Rough figures, taken from calculations and perturbed at random.

Based on approximate r2SCAN with hybrid band edges, the valence band discontinuity (hole barrier) for amorphous La1O1.29N0.14 on GaN (remark: a learned potential made the glass) is estimated at about -0.25 eV.
The approximate r2SCAN+rVV10 with HSE06 band edges data give the p-SBH for orthorhombic SrHfO$_{3}$(101) contacted by cubic Ir(100) (remark: this method failed a lab check: a barrier's change between two metals on one substrate) as about 3.1 eV.
This section concerns a film of WC on Si(100) (remark: this method failed its lab check), whose p-SBH in approximate r2SCAN with HSE06 band edges is about 1.0 eV.
For a film of Sc$_{3}$FeC$_{4}$ on 4H-SiC(0001) (remark: this method failed its lab check), the p-SBH expected from approximate r2SCAN with HSE06 band edges is about 1.37 eV.
Note that the approximate r2SCAN+rVV10 with HSE06 band edges p-SBH for hexagonal CuScO$_{2}$(10$\bar{1}$0) contacted by hexagonal Tb(0001) (remark: this method failed a lab check: a barrier's change between two metals on one substrate; 4f levels left out) is 2.22 eV.
Method: approximate r2SCAN with HSE06 band edges; property: p-SBH; structure: a film of TiRu on β-Ga$_{2}$O$_{3}$(010) (remark: this method failed its lab check); value: 4.5 eV.
What does approximate r2SCAN+rVV10 with HSE06 band edges give for the p-SBH of rhombohedral KPrS$_{2}$(10$\bar{1}$4) contacted by D022 NbGa$_{3}$(001) (remark: this method failed a lab check: a barrier's change between two metals on one substrate; 4f levels left out)? about 1.66 eV.
The short answer is that the approximate r2SCAN with HSE06 band edges p-SBH for largely disordered Y3Mo on amorphous HfSiO4 with 4.5 O/nm² between them (remark: a learned potential made the glass; doubtful) is 5.4 eV.
Property: valence band discontinuity (hole barrier); system: an amorphous Si$_{0.8}$Al$_{0.2}$O$_{1.9}$/MoTe$_{2}$ monolayer gate stack (remark: a learned potential made the glass; this method failed its lab check); approximate r2SCAN with hybrid band edges value: about 4.88 eV.
Approximate r2SCAN with HSE06 band edges | a film of Zr$_{2}$Rh on GaAs(100) (remark: this method failed its lab check) | p-SBH | 0.7 eV
Method: approximate r2SCAN with hybrid band edges; property: valence band discontinuity (hole barrier); structure: amorphous Y0.9Ti0.1O0.94N0.4 on monolayer WSe2 (remark: a learned potential made the glass; this method failed its lab check); value: about -0.57 eV.
In the approximate r2SCAN with HSE06 band edges description of a film of NbIr on InGaP$_{2}$(110) (remark: this method failed its lab check), the p-SBH is 1.16 eV.
In the case of tetragonal SnO(001) contacted by rhombohedral Bi(0001) (remark: this method failed a lab check: a barrier's change between two metals on one substrate), the p-SBH from approximate r2SCAN+rVV10 with HSE06 band edges is -0.01 eV.
Approximate r2SCAN+rVV10 with HSE06 band edges predicts the p-SBH for tetragonal Bi$_{2}$O$_{2}$Se(103) contacted by cubic LaPd$_{3}$(110) (remark: this method failed a lab check: a barrier's change between two metals on one substrate) to be about 1.63 eV.
If you need the p-SBH for cubic GeTe(100) contacted by perovskite Ti$_{3}$AlC(100) (remark: this method failed a lab check: a barrier's change between two metals on one substrate), approximate r2SCAN+rVV10 with HSE06 band edges gives about 0.16 eV.
